Compound  Symmetry  Functional  Enthalpy of formation [eV/atom]
calcium scandium oxide CaSc2O4  P-6, no. 174  ML-DFT (r2SCAN)  -3.6
magnesium phosphide MgP2  I4/mmm, no. 139  ML-DFT (r2SCAN)  -0.2
As4O9Y2  P-1, no. 2  ML-DFT (r2SCAN)  -2.2
AsLuSeTh  R3m, no. 160  ML-r2SCAN+rVV10  -1.8
Mg21Sn6Sb7Te4As2  P4mm  ML-r2SCAN+rVV10  -0.5
yttrium cobalt arsenide Y2Co3As4  P-4m2, no. 115  ML-DFT (r2SCAN)  -0.8
copper scandium chloride Cu2ScCl6  P-1, no. 2  ML-r2SCAN+U+rVV10  -1.4
intermetallic La3Mg5Zn2  P4/mbm, no. 127  ML-DFT (r2SCAN)  -0.2
Ag16Al8Ga7LuS32  I-4, no. 82  ML-HSEsol  -0.8
manganese platinum antimonide MnPt3Sb8  R-3, no. 148  ML-DFT-PBEsol  -0.3
As2BrClO12P2  Immm, no. 71  ML-r2SCAN+U  -1.5
Al3CaIn2Se10Y  C2/c, no. 15  ML-DFT (r2SCAN)  -1.2